Formula & Space group & Theory & Predicted bandgap energy [eV] \\
\hline
aluminum oxide hydroxide (AlO(OH)) & I4/m & ML-DFT-HSE06 & 6.90 \\
ScGaTe$_{3}$ & Cc & ML-DFT-HSE06 & 1.13 \\
ScSb$_{2}$S$_{4}$Br & C2/m & ML-DD-RSH-CAM with spin-orbit coupling & 2.07 \\
CsPa3Pd2O10 & P-1 & ML-GW (G₀W₀@r2SCAN) & 2.79 \\
Hf$_{17}$Li$_{28}$N$_{32}$ & Cm & ML-DFT-HSE06 & 2.59 \\
BaCaMgAsP & Cmc21 & ML-DFT-HSE06 & 1.51 \\
Sc$_{4}$MgCaS$_{8}$ & P2$_{1}$/m & ML-DFT-HSE06 & 2.11 \\
C$_{5}$H$_{9}$N$_{5}$S & P2$_{1}$/c & ML-DFT-HSE06 & 4.51 \\
Ga$_{2}$YGdO$_{6}$ & P2$_{1}$/m & ML-DFT-HSE06 & 5.68 \\
sodium lutetium tetrafluoride (NaLuF$_{4}$) & I4$_{1}$/amd & ML-DFT-HSE06 & 9.30 \\
Pd3PtIn2Rh6 & P-3m1 & ML-DFT-HSE06 & 0.00 \\
C$_{18}$H$_{20}$Cl$_{6}$Lu$_{2}$O$_{2}$Pt & P$\bar{1}$ & ML-DFT-HSE06 & 3.52 \\
Bi$_{2}$CrO$_{6}$ & P6$_{3}$ & ML-DD-RSH-CAM with spin-orbit coupling & 3.03 \\
HgSr$_{2}$SiSe$_{4}$ & I$\bar{4}$2m & ML-DFT-HSE06 & 1.70 \\
Sn$_{2}$Gd$_{5}$O$_{12}$ & C2/m & ML-DFT-HSE06 & 0.00 \\
Ga$_{7}$AlBeCa$_{3}$O$_{16}$ & Pm & ML-DFT-HSE06 & 4.96 \\
HgFeTe$_{2}$ & P2$_{1}$/c & ML-DFT-HSE06 & 1.20 \\
ZrHfFeBaO$_{6}$ & F$\bar{4}$3m & ML-DD-r2SCANH with spin-orbit coupling & 3.23 \\
Y$_{6}$BaSe$_{4}$S$_{6}$ & P31c & ML-DFT-HSE06 & 2.53 \\
V$_{2}$Ti$_{3}$Cu$_{2}$O$_{12}$ & C2 & ML-DFT-HSE06 & 1.93 \\
MnCr$_{2}$PW$_{4}$O$_{19}$ & Cmmm & ML-DFT-HSE06 & 0.48 \\
AgBiCO6 & P21/c & ML-DFT-HSE06 & 1.93 \\
BiGa$_{2}$Al$_{2}$As$_{3}$ & I$\bar{4}$2d & an ML model of an optimally tuned hybrid with spin-orbit coupling & 1.13 \\
Ba9Ca3P2N4F6 & P321 & ML-DFT-HSE06 & 1.81 \\
Sr3W2O9 & C2/c & ML-DFT-HSE06 & 4.20 \\
Bi$_{3}$ZrLa$_{2}$ & P$\bar{3}$m1 & ML-DFT-HSE06 & 0.00 \\
InScZnS$_{3}$ & Cmcm & ML-GW (G₀W₀@r2SCAN) & 2.63 \\
KSCNF & Pnma & ML-evGW0 & 7.45 \\
Te4H10C2O5 & C2 & ML-G0W0 with spin-orbit coupling & 2.65 \\
HfMoP$_{3}$S$_{12}$ & R$\bar{3}$ & ML-DFT-HSE06 & 0.85 \\
HgSr$_{2}$O$_{2}$Cl$_{2}$ & C2/m & ML-DFT-HSE06 & 4.81 \\
ThK$_{3}$Cl$_{7}$ & Cm & ML-DFT-HSE06 & 6.15 \\